Surrogate-model predictions

ML-predicted r²SCAN+rVV10 gives a Mo(100) [Im-3m]/HgPo(100) [Fm-3m] junction a work of separation per unit area of 3.1 J/m2.
ML-predicted r²SCAN+rVV10 gives Pm-3m CoAl(110) on Pnma LaYO3(001) (remark: this method failed a lab check: work of separation) a work of separation per unit area of 1.5 J/m2.
ML-predicted r²SCAN+rVV10 gives P63/mmc Mg(0001) on R-3m RbTbSe2(10-14) (remark: this method failed a lab check: work of separation) a work of separation per unit area of 0.4 J/m2.
ML-predicted r²SCAN+rVV10 gives a WN(10-10) [P-6m2]/Pd3Sn(111) [Pm-3m] junction a work of separation per unit area of 1.5 J/m2.
ML-predicted r²SCAN+rVV10 gives a MoO2(010) [P2_1/c]/Ti3Al(10-10) [P6_3/mmc] junction a work of separation per unit area of 4.2 J/m2.
ML-predicted r²SCAN+rVV10 predicts that an IrGe4(0001) [P3_121]/NbBO4(100) [I4_1/amd] junction (remark: this method failed a lab check: work of separation) has a work of separation per unit area of 1 J/m2.
ML-predicted r²SCAN+rVV10 gives Pnma NiSi(001) on Pm-3n Mo3Ge(110) a work of separation per unit area of 4.6 J/m2.
ML-predicted r²SCAN+rVV10 gives a Zr5Al3C(0001) [P6_3/mcm]/TiRu(111) [Pm-3m] junction a work of separation per unit area of 4.4 J/m2.
ML-predicted r²SCAN+rVV10 predicts that a ZrGe2(001) [Cmcm]/Mo2C(111) [Pbcn] junction has a work of separation per unit area of 3.1 J/m2.
ML-predicted r²SCAN+rVV10 predicts that a KMgH3(100) [Pm-3m]/Bi2Al4O9(001) [Pbam] junction has a work of separation per unit area of 0.5 J/m2.
ML-predicted r²SCAN+rVV10 predicts that a MoC(10-10) [P-6m2]/PtAs2(110) [Pa-3] junction (remark: this method failed a lab check: work of separation) has a work of separation per unit area of 2.6 J/m2.
ML-predicted r²SCAN+rVV10 gives P63/mmc Ta2GaC(0001) on Fm-3m CaSe(100) (remark: this method failed a lab check: work of separation) a work of separation per unit area of 1.2 J/m2.
ML-predicted r²SCAN+rVV10 gives a CuAlS2(110) [I-42d]/MnTiO3(10-14) [R-3] junction a work of separation per unit area of 1.2 J/m2.
ML-predicted r²SCAN+rVV10 predicts that a KLaTe2(01-12) [R-3m]/Mg2SiO4(100) [Pnma] junction has a work of separation per unit area of 0.4 J/m2.
ML-predicted r²SCAN+rVV10 gives Sr-terminated SrMoO3(001) (cubic perovskite type) with an Y(0001) overlayer (remark: this method has passed no lab check, and failed one on pairs that react) an interface separation energy of 1.7 J/m2.
ML-predicted r²SCAN+rVV10 gives Pnma Pd3B(110) on P43212 Y2Ge2O7(001) (remark: this method failed a lab check: work of separation) a work of separation per unit area of 1.2 J/m2.